Estimates for ideal, clean interfaces

- Ni$_3$C (01$\bar{1}$2) [R$\bar{3}$c] with a Tm (10$\bar{1}$1) [P6$_3$/mmc] overlayer: ML-r2SCAN+rVV10 work of separation per unit area 4.27 J/m^2
- P4/mcc NbTe4(100) on Pnma IrGe(001): ML-r2SCAN+rVV10 work of separation per unit area 1.04 J/m^2
- Cu (100) [Fm$\bar{3}$m] with a MoC (10$\bar{1}$1) [P$\bar{6}$m2] overlayer: ML-r2SCAN+rVV10 work of separation per unit area 3.15 J/m^2
- ThP (100) [Fm$\bar{3}$m] with a LaCu$_2$ (10$\bar{1}$1) [P6/mmm] overlayer: ML-r2SCAN+rVV10 work of separation per unit area 1.65 J/m^2
- NbAu$_2$ (10$\bar{1}$0) [P6/mmm] with a La (0001) [P6$_3$/mmc] overlayer: ML-r2SCAN+rVV10 work of separation per unit area 3.14 J/m^2
- GaSe (0001) [P$\bar{6}$m2] with a KNdS$_2$ (0001) [R$\bar{3}$m] overlayer: ML-r2SCAN+rVV10 work of separation per unit area 0.18 J/m^2
- P-3m1 Co2AlSi2(0001) on C2/m NbAs2(20-1): ML-r2SCAN+rVV10 work of separation per unit area 1.92 J/m^2
- BN (100) [F$\bar{4}$3m] with a TaC (100) [Fm$\bar{3}$m] overlayer: ML-r2SCAN+rVV10 (remark: this method failed a lab check: work of separation) work of separation per unit area 1.92 J/m^2